Surrogate-model predictions.

When Se on S's site in Zn4SeS3 in R3m (in the growth that favours it most) is calculated with ML-r²SCAN with HSE06 band edges (remark: further charges may be stable), the defect formation enthalpy with the Fermi energy at midgap is 0.0 eV. When an a-Ti0.9Sc0.1O1.95/InP gate stack is calculated with ML-r²SCAN with hybrid band edges (remark: a learned potential made the glass; this method failed a lab check), the electron injection barrier is 1.3 eV. We ran ML-r²SCAN on cubic rubidium magnesium fluoride RbMgF3 in Pm-3m and found that its high-frequency dielectric constant is 2.1. When SrGeO3/SrZr0.75Sn0.25O3 on PbHfO3(001) is calculated with an ML model of a dielectric-dependent hybrid + SOC (remark: this method failed a lab check), the barrier height for holes going from SrGeO3 to SrZr0.75Sn0.25O3 is 0.8 eV.